Estimated by a model fitted to DFT

{"compound": "P-62m Pd2Ge (10-10) covered by P21/m Nb2Se3 (10-1)", "method": "ML-r2SCAN+rVV10", "work of separation per unit area [J/m^2]": 1.15}
{"compound": "Pnma ThS2 (001) covered by P63/mmc La (0001)", "method": "ML-r2SCAN+rVV10", "remark": "this method failed a lab check: work of separation", "work of separation per unit area [J/m^2]": 1.72}
{"compound": "Cmcm BaPdS2 (110) covered by F-43m VFeSb (110)", "method": "ML-r2SCAN+rVV10", "work of separation per unit area [J/m^2]": 1.25}
{"compound": "Pnma GeSe (001) covered by F-43m ZnTe (110)", "method": "ML-r2SCAN+rVV10", "work of separation per unit area [J/m^2]": 0.29}
{"compound": "P-3m1 SnSe2 (0001) covered by Fd-3m LuIr2 (111)", "method": "ML-r2SCAN+rVV10", "remark": "this method failed a lab check: work of separation", "work of separation per unit area [J/m^2]": 3.01}
{"compound": "R-3m PdCoO2 (01-12) covered by P-6m2 NbN (10-12)", "method": "ML-r2SCAN+rVV10", "work of separation per unit area [J/m^2]": 4.2}
{"compound": "I4/mcm Ta2B(101) on C2/m Hf2Te(001)", "method": "ML-r2SCAN+rVV10", "work of separation per unit area [J/m^2]": 2.62}
{"compound": "Fm-3m Pd (100) covered by R-3m Sb (0001)", "method": "ML-r2SCAN+rVV10", "work of separation per unit area [J/m^2]": 2.4}
{"compound": "Cmcm ScGe2 (001) covered by Cmcm YGe3 (010)", "method": "ML-r2SCAN+rVV10", "work of separation per unit area [J/m^2]": 2.09}
{"compound": "Ia-3 Lu2O3 (110) covered by Fm-3m RbI (110)", "method": "ML-r2SCAN+rVV10", "work of separation per unit area [J/m^2]": 0.53}
{"compound": "P4/mmm MnGa(001) on P212121 BeO2H2(001)", "method": "ML-r2SCAN+rVV10", "remark": "this method failed a lab check: work of separation", "work of separation per unit area [J/m^2]": 0.82}
{"compound": "Pm-3m HfRu (111) covered by P6/mmm AlB2 (0001)", "method": "ML-r2SCAN+rVV10", "work of separation per unit area [J/m^2]": 4.71}
{"compound": "I41/a BaWO4 (001) covered by I-4 Cu2ZnSnS4 (001)", "method": "ML-r2SCAN+rVV10", "work of separation per unit area [J/m^2]": 0.81}
{"compound": "4H SiC (11-20) covered by Pbcn Rh2O3 (100)", "method": "ML-r2SCAN+rVV10", "work of separation per unit area [J/m^2]": 4.15}
{"compound": "I4/mmm Y2BiO2 (001) covered by P6322 Ni3N (0001)", "method": "ML-r2SCAN+rVV10", "work of separation per unit area [J/m^2]": 3.65}
{"compound": "Pb (111) in contact with Mo5Si3 (101)", "method": "ML-r2SCAN+rVV10", "remark": "this method has passed no lab check, and failed one on pairs that react", "interface separation energy [J/m^2]": 1.9}
{"compound": "R-3 Y6WO12 (10-11) covered by Pnma SrCaGe (001)", "method": "ML-r2SCAN+rVV10", "work of separation per unit area [J/m^2]": 1.45}
{"compound": "P213 PdGa(110) on P-4m2 AlInAs2(100) [zincblende (110)]", "method": "ML-r2SCAN+rVV10", "remark": "this method failed a lab check: work of separation", "work of separation per unit area [J/m^2]": 1.63}
{"compound": "Fm-3m Rb2SnCl6 (100) covered by R-3m B (01-12)", "method": "ML-r2SCAN+rVV10", "work of separation per unit area [J/m^2]": 0.52}
{"compound": "P21212 Pd7Se4(010) on I4/mmm NbGa3(001)", "method": "ML-r2SCAN+rVV10", "work of separation per unit area [J/m^2]": 2.5}
{"compound": "Fd-3m Si (100) covered by I-4 ZnIn2Se4 (100)", "method": "ML-r2SCAN+rVV10", "work of separation per unit area [J/m^2]": 1.42}
{"compound": "Pa-3 PtP2 (110) covered by Fm-3m LiI (110)", "method": "ML-r2SCAN+rVV10", "work of separation per unit area [J/m^2]": 0.73}
{"compound": "P63/mmc Mg(0001) on P-3m1 MgBr2(0001)", "method": "ML-r2SCAN+rVV10", "remark": "this method failed a lab check: work of separation", "work of separation per unit area [J/m^2]": 0.15}
{"compound": "F-43m InP (110) covered by P63/mmc AgAlO2 (10-10)", "method": "ML-r2SCAN+rVV10", "work of separation per unit area [J/m^2]": 0.78}
{"compound": "P63/mmc RhTe(10-10) on Pm-3m Ni3Si(110)", "method": "ML-r2SCAN+rVV10", "work of separation per unit area [J/m^2]": 2.38}
{"compound": "I4/mcm W5Si3(110) on Pnma SnS(100)", "method": "ML-r2SCAN+rVV10", "remark": "this method failed a lab check: work of separation", "work of separation per unit area [J/m^2]": 1.48}
{"compound": "I41/amd TiO2 (101) covered by F-43m BeSe (110)", "method": "ML-r2SCAN+rVV10", "work of separation per unit area [J/m^2]": 1.19}
{"compound": "Pm-3m Cu3Au(110) on P-6m2 MoP(10-11)", "method": "ML-r2SCAN+rVV10", "work of separation per unit area [J/m^2]": 3.05}
{"compound": "Fm-3m Co2FeSi (110) covered by Pm-3n Mo3Ga (110)", "method": "ML-r2SCAN+rVV10", "work of separation per unit area [J/m^2]": 5.54}
{"compound": "Re(0001) on RuO2(100) (rutile structure)", "method": "ML-r2SCAN+rVV10", "remark": "this method has passed no lab check, and failed one on pairs that react", "interface separation energy [J/m^2]": 3.71}
{"compound": "Pm-3n W (100) covered by Fm-3m Al (110)", "method": "ML-r2SCAN+rVV10", "work of separation per unit area [J/m^2]": 4.66}
{"compound": "P21/c Co2Al9 (101) covered by P63/mmc Pm (0001)", "method": "ML-r2SCAN+rVV10", "work of separation per unit area [J/m^2]": 3.01}